Estimated by a model fitted to DFT

| Compound | Theory | Remark | Interfacial work of separation [J m-2] |
|---|---|---|---|
| tetragonal TiAl3 (001)/cubic Ar (110) | estimated r2SCAN+rVV10 | this method failed a lab check: work of separation | 0.14 |
| Mo (110) deposited on WO3 (−101) | estimated r2SCAN+rVV10 | this method failed a lab check: a work of adhesion's change between two substrates | 1.37 |
| hexagonal Cd (10-10)/orthorhombic TaB (111) | estimated r2SCAN+rVV10 | - | 2.32 |
| cubic Li (100)/cubic Na (110) | estimated r2SCAN+rVV10 | - | 0.65 |
| orthorhombic Mo2C (101)/orthorhombic Zr2Se (010) | estimated r2SCAN+rVV10 | - | 3.88 |
| cubic NaCl (100)/tetragonal InGaP2 (100) [zincblende (110)] | estimated r2SCAN+rVV10 | - | 0.36 |
| Pnnm CaCl2(010) on R-3m BaGeF6(10-10) | estimated r2SCAN+rVV10 | - | 0.33 |
| TiO2 (110) (P42/mnm)/cubic BP (110) | estimated r2SCAN+rVV10 | - | 0.88 |